# Learned estimates of DFT results for known or invented materials (not calculations)

We ran ML-r²SCAN with HSE06's shift on amorphous Ta73Hf13Si8Zr6 oxide (remark: a learned potential made the glass; this method failed a lab check) and found that its estimated Tauc gap is 4.77 eV. We ran ML-DD-RSH-CAM on O vacancy in ErOCl (P21/c) (remark: further charges may be stable; 4f levels left out) and found that its transition level above valence band (0/-1) is 7.08 eV.